Values estimated by a neural network (not simulated directly):

formula & space group & system & theory & remark & result \\
\hline
P63mc AlN(0001)A on P-4m2 AlGaAs2(001) [zincblende (100)] & - & - & ML-r2SCAN+rVV10 with HSE06 band edges & - & valence band step from AlGaAs$_{2}$ to AlN -2.09 eV \\
ScIn3 on 6H-SiC(000-1) & - & - & ML-r2SCAN with HSE06 band edges & this method failed a lab check & electron Schottky barrier 1.46 eV \\
KPtIO$_{6}$ & P312 & - & ML-r2SCAN & - & effective mass of a hole (m*$_{h}$) 8.4 m₀ \\
Ca$_{4}$GeSe$_{5}$ & I4 & - & ML-r2SCAN+rVV10 & - & G 33.6 GPa \\
C-terminated Ti$_{3}$AlC(111) covered by Sn(100) & - & - & ML-r2SCAN+rVV10 & this method failed a lab check & W$_{sep}$ 2.23 J/m² \\
V$_{2}$O$_{5}$ (vanadium pentoxide) & C2/c & - & ML-r2SCAN & - & incompressibility 134 GPa \\
SrCuSeF & P4/nmm & interstitial H & ML-HSE06 & further charges may be stable & E(+1/0) - E$_{VBM}$ 0.93 eV \\
BaAg3Ge & P4/nmm & Ba migration by the vacancy mechanism, path: the easiest & ML-r2SCAN on a learned potential's paths & - & migration barrier 1.36 eV \\